Surrogate-model predictions

1. C-type Y2O3, complex of La incorporated on the Y sublattice and Al incorporated on the Y sublattice: estimated HSE binding energy (positive if they attract) (Al_Y(0) + La_Y(0) → Al_Y–La_Y(0)) 0.24 eV
2. anatase TiO2, complex of the Cl interstitial and Ba incorporated on the Ti sublattice: ML-predicted HSE binding energy (positive if they attract) (Ba_Ti(+1) + Cl_i(+1) → Ba_Ti–Cl_i(+2)) 0.48 eV
3. rutile SnO2, complex of Si incorporated on the Sn sublattice and S incorporated on the O sublattice: ML-HSE binding energy (positive if they attract) (between neutral defects) 0.44 eV
4. h-BN (P63/mmc), Al on B's site next to interstitial Cu: ML-predicted HSE binding energy (positive if they attract) (Al_B(0) + Cu_i(+1) → Al_B–Cu_i(+1)) 0.62 eV